Estimated by a model fitted to DFT

Within ML-predicted r2SCAN+rVV10, tetragonal ScPO4(100) on a tetragonal CdGeAs2(101) substrate is found to have a work of separation W_sep of 0.53 J/m^2.
Within ML-predicted r2SCAN+rVV10, cubic AlP(110) on a tetragonal ZnGeAs2(100) substrate is found to have a work of separation W_sep of 1.19 J/m^2.
Within ML-predicted r2SCAN+rVV10, cubic GaN(110) on an orthorhombic Sr2PdO3(001) substrate is found to have a work of separation W_sep of 0.94 J/m^2.
cubic NaBr(110) on a cubic InSb(110) substrate was studied in ML-predicted r2SCAN+rVV10, where its work of separation W_sep equals 0.19 J/m^2.
cubic Ir(111) on a cubic Cs2SnCl6(111) substrate was studied in ML-predicted r2SCAN+rVV10 (remark: this method failed a lab check: work of separation), where its work of separation W_sep equals 0.68 J/m^2.
Within ML-predicted r2SCAN+rVV10, Al(111) on Sr-ended SrVO3(001) (cubic perovskite structure) (remark: this method has passed no lab check, and failed one on pairs that react) is found to have a work of separation W_sep of 0.86 J/m^2.
Within ML-predicted r2SCAN+rVV10, orthorhombic VB(001) on a rhombohedral Pd20Te7(01-12) substrate is found to have a work of separation W_sep of 3.45 J/m^2.
P63/mmc Tc(0001) on P6422 TaSi2(0001) was studied in ML-predicted r2SCAN+rVV10, where its work of separation W_sep equals 5.54 J/m^2.
Cmcm ZrSi2(010) on Cmcm InBr(110) was studied in ML-predicted r2SCAN+rVV10 (remark: this method failed a lab check: work of separation), where its work of separation W_sep equals 1.26 J/m^2.
cubic Ar(100) on a tetragonal CuGaS2(110) substrate was studied in ML-predicted r2SCAN+rVV10, where its work of separation W_sep equals 0.15 J/m^2.
Within ML-predicted r2SCAN+rVV10, hexagonal MgB2(10-10) on a B2 TmTl(111) substrate is found to have a work of separation W_sep of 2.88 J/m^2.
Fm-3m Co(111) on P63/mmc Ti3SiC2(0001) was studied in ML-predicted r2SCAN+rVV10, where its work of separation W_sep equals 4.98 J/m^2.
Within ML-predicted r2SCAN+rVV10, the interface between Ti(0001) and NbN(110) (remark: this method has passed no lab check, and failed one on pairs that react) is found to have a work of separation W_sep of 4.63 J/m^2.
Within ML-predicted r2SCAN+rVV10, P42/mnm Ti2N(110) on I41/amd LuVO4(100) (remark: this method failed a lab check: work of separation) is found to have a work of separation W_sep of 2.89 J/m^2.
Within ML-predicted r2SCAN+rVV10, Cu3Au-type NbIr3(110) on an orthorhombic K2PtS2(011) substrate (remark: this method failed a lab check: work of separation) is found to have a work of separation W_sep of 1.35 J/m^2.
H-phase Ti2AlN(0001) on a MAX-phase Ti2GaN(10-11) substrate was studied in ML-predicted r2SCAN+rVV10, where its work of separation W_sep equals 4.15 J/m^2.
tetragonal Nb3Si(110) on a hexagonal K3As(0001) substrate was studied in ML-predicted r2SCAN+rVV10 (remark: this method failed a lab check: work of separation), where its work of separation W_sep equals 1.04 J/m^2.
Within ML-predicted r2SCAN+rVV10, orthorhombic Ti3B4(001) on a tetragonal Ni3P(110) substrate is found to have a work of separation W_sep of 3.62 J/m^2.
trigonal V6C5(0001) on a t-ZrO2(100) substrate was studied in ML-predicted r2SCAN+rVV10 (remark: this method failed a lab check: work of separation), where its work of separation W_sep equals 1.54 J/m^2.
Within ML-predicted r2SCAN+rVV10, rhombohedral Bi2Se3(0001) on a tetragonal TlInTe2(100) substrate is found to have a work of separation W_sep of 0.24 J/m^2.
F-43m ScPtSb(110) on Fd-3m MgSc2S4(110) was studied in ML-predicted r2SCAN+rVV10, where its work of separation W_sep equals 0.94 J/m^2.
Within ML-predicted r2SCAN+rVV10, face-centered cubic Ag(100) on a CaCu5-type YCo5(0001) substrate is found to have a work of separation W_sep of 2.65 J/m^2.
Within ML-predicted r2SCAN+rVV10, L12 ThRh3(110) on an orthorhombic InS(101) substrate (remark: this method failed a lab check: work of separation) is found to have a work of separation W_sep of 2.39 J/m^2.
Fm-3m Co2MnSi(110) on F-43m ZnSe(110) was studied in ML-predicted r2SCAN+rVV10 (remark: this method failed a lab check: work of separation), where its work of separation W_sep equals 1.55 J/m^2.
Within ML-predicted r2SCAN+rVV10, orthorhombic Ba2ZnAs2(010) on an orthorhombic SrSi6N8(100) substrate is found to have a work of separation W_sep of 1.66 J/m^2.
Within ML-predicted r2SCAN+rVV10, cubic TiRu(100) on a rhombohedral CaGa2As2(11-20) substrate (remark: this method failed a lab check: work of separation) is found to have a work of separation W_sep of 3.27 J/m^2.
Within ML-predicted r2SCAN+rVV10, the interface between La(111) and Al-terminated Ta2AlC(0001) (remark: this method has passed no lab check, and failed one on pairs that react) is found to have a work of separation W_sep of 2.54 J/m^2.
Within ML-predicted r2SCAN+rVV10, P4/nmm CaHCl(001) on C2221 Y3TaO7(010) is found to have a work of separation W_sep of 0.64 J/m^2.
Within ML-predicted r2SCAN+rVV10, TaN(11-20) (P-6m2) on an A15 W(100) substrate is found to have a work of separation W_sep of 5.27 J/m^2.
hexagonal NbB2(11-20) on a Mn5Si3-type Y5Si3(0001) substrate was studied in ML-predicted r2SCAN+rVV10, where its work of separation W_sep equals 2.77 J/m^2.
face-centered cubic Ag(111) on an A15 W(100) substrate was studied in ML-predicted r2SCAN+rVV10, where its work of separation W_sep equals 3.26 J/m^2.
P4/mbm Nb3B2(111) on P63/mmc ZrNi3(10-10) was studied in ML-predicted r2SCAN+rVV10, where its work of separation W_sep equals 4.9 J/m^2.